Machine-learning estimates for materials that may not exist (not simulated directly):

## Pm-3m Ti3AlC(110) on Pmc21 AlInN2(110) [wurtzite (10-10)]
ML-r²SCAN+rVV10 results
remark: this method failed a lab check
work of separation W_sep: 4.06 J m⁻²

## P63/mmc Hf3Al3C5(0001) on F-43m ZnS(110)
ML-r²SCAN+rVV10 results
remark: this method failed a lab check
work of separation W_sep: 1.62 J m⁻²

## NiGe(001) (Pnma)/SrF2(111) (Fm-3m) interface
ML-r²SCAN+rVV10 results
remark: this method failed a lab check
work of separation W_sep: 0.48 J m⁻²

## IrO2(110) (P42/mnm)/W2B(211) (I4/mcm) interface
ML-r²SCAN+rVV10 results
remark: this method failed a lab check
work of separation W_sep: 4.00 J m⁻²

## PtSe2(0001) (P-3m1)/MgSe(100) (Fm-3m) interface
ML-r²SCAN+rVV10 results
remark: this method failed a lab check
work of separation W_sep: 0.35 J m⁻²

## P-3m1 Ba5Ta4O15(0001) on P42/mnm ZnF2(110)
ML-r²SCAN+rVV10 results
remark: this method failed a lab check
work of separation W_sep: 0.40 J m⁻²

## P2O5(100) (Pnma)/BiScO3(010) (Cc) interface
ML-r²SCAN+rVV10 results
remark: this method failed a lab check
work of separation W_sep: 0.63 J m⁻²

## Ni3P(110) (I-4)/Nb2O5(100) (C2/c) interface, fit 2
ML-r²SCAN+rVV10 results
remark: this method failed a lab check
work of separation W_sep: 1.08 J m⁻²

## CuGaSe2(110) (I-42d)/ScVO4(101) (I41/amd) interface
ML-r²SCAN+rVV10 results
remark: this method failed a lab check
work of separation W_sep: 0.56 J m⁻²

## Zr3Ge(100) (P42/n)/Cd2GeAs4(001) (Pnma) interface
ML-r²SCAN+rVV10 results
remark: this method failed a lab check
work of separation W_sep: 2.68 J m⁻²

## P-3m1 La2O2Se(0001) on R-3m Bi2Te3(0001)
ML-r²SCAN+rVV10 results
remark: this method failed a lab check
work of separation W_sep: 0.31 J m⁻²

## Rb2PtS2(001) (Immm)/LaOF(100) (P4/nmm) interface
ML-r²SCAN+rVV10 results
remark: this method failed a lab check
work of separation W_sep: 0.65 J m⁻²